The following values are all machine-learning estimates of the named functional's results, rather than calculations or measurements. Some random noise has been added.

Based on ML-r2SCAN, the relaxed interfacial work of separation for the Mo(110)/ZrO2(001) (tetragonal zirconia structure) stack with S impurities at 2.2e14 cm⁻² between the layers (remark: not checked against measurements) is estimated at 1.1 J/m2.
Entry for Sn(100) in contact with C-ended WC(0001) (tungsten carbide structure) across an interface containing N impurities at 8.5e14 cm⁻² (remark: not checked against measurements): ML-r2SCAN relaxed work of adhesion = 1.8 J/m².
For the interface between Al3Sc(111) and TiSi2(111) (C54 structure) containing N at an areal density of 9.6 nm^-2 (remark: this method has passed no lab check, and failed one on pairs that react), the relaxed separation energy per unit area expected from ML-r2SCAN+rVV10 is 1.43 J/m2.
Note on the In(101)/Al-ended 211 MAX-type Ti2AlN(0001) junction incorporating 10.2 atoms/nm² of Mg (remark: this method has passed no lab check, and failed one on pairs that react): relaxed separation work (lower of the values for leaving the impurity on the film or on the substrate) with ML-r2SCAN+rVV10 is 1.46 J/m².
According to ML-r2SCAN+rVV10, the film-substrate work of separation (including relaxation, with the impurity remaining on the surface where it is more stable) for a film of Al3Sc(111) on TiSi2(111) (C49 structure) with O at a coverage of 0.62 ML at the interface (remark: this method has passed no lab check, and failed one on pairs that react) equals about 0.8 J/m2.
Evaluating the interfacial work of separation for Ni(001) on Ta-ended TaN(0001) (ε-TaN structure) with 3.2 atoms of H per square nanometre trapped beneath the film (remark: this method has passed no lab check, and failed one on pairs that react) with ML-r2SCAN+rVV10 gives 4.7 J/m2.
This section concerns a film of Co(0001) on tetragonal zirconia-type ZrO2(101) with 13.2 P atoms per square nanometre at the interface (remark: this method failed a lab check: a work of adhesion's change between two substrates), whose work of separation (relaxed separated slabs minus the joined interface, per unit area, with the impurity on its preferred side) in ML-r2SCAN+rVV10 is 0.47 J/m2.
[ML-r2SCAN] The relaxed work of separation (cost per unit area of detaching the film, with the impurity on the more favourable face) for TiN(001) on C40-type TaSi2(10-11) with C impurities at 1.2e15 cm⁻² between them (remark: not checked against measurements) is 0.5 J/m².
ML-r2SCAN | the Bi(0001)/Sc-ended ScB2(0001) (aluminium diboride structure) interface after the addition of Zr impurities at 8.1e14 cm⁻² (remark: not checked against measurements) | interfacial work of separation | 1.8 J/m²
With exchange and correlation described by ML-r2SCAN+rVV10, the impurity-modified work of separation for CuZn(110) on MgO(110) (rock salt structure) with 9.4e14 atoms/cm² of N where the two meet (remark: this method failed a lab check: a work of adhesion's change between two substrates) is about 1.0 J/m².
For a film of Ni(001) on N-ended ε-TaN-type TaN(11-21) with 3.8e14 atoms/cm² of Cr at the interface (remark: this method has passed no lab check, and failed one on pairs that react), the work of adhesion (energy per area to part the interface into relaxed surfaces, leaving the impurity where the energy is lower) at the ML-r2SCAN+rVV10 level of theory is 3.28 J/m².
The short answer is that the ML-r2SCAN+rVV10 film-substrate work of separation (including relaxation, with the impurity remaining on the surface where it is more stable) for a film of Ca(111) on C-ended WC(0001) (tungsten carbide structure) with Cl at a coverage of 1.14 ML at the interface (remark: this method has passed no lab check, and failed one on pairs that react) is 3.9 J/m².
Next is the Ag(001)/paratellurite-type TeO2(101) stack with N at a dose of 3.5e14 cm^-2 between the layers (remark: this method failed a lab check: a work of adhesion's change between two substrates), where ML-r2SCAN+rVV10 puts the relaxed work of adhesion at 0.6 J/m².
ML-r2SCAN predicts the relaxed separation work for the In(101)-on-Hf-ended HfB2(0001) (aluminium diboride structure) interface carrying a sheet density of 9.2e14 C atoms per cm² (remark: not checked against measurements) to be 2.0 J/m2.
Note that the ML-r2SCAN relaxed work of separation (cost per unit area of detaching the film, with the impurity on the more favourable face) for the Mo(110)/TaN-ended ε-Fe2N-type Ta2N(10-11) boundary decorated with N at 5.6 atoms per nm² (remark: not checked against measurements) is 2.5 J/m².
Q: What is the ML-r2SCAN+rVV10 interfacial work of separation (both surfaces relaxed, impurity retained by the one that binds it more strongly) for RhSi(110) (FeSi structure) covered first with Mg impurities at 1.1e15 cm⁻² and then with Pb(001) (remark: this method has passed no lab check, and failed one on pairs that react)? A: 1.41 J/m2.
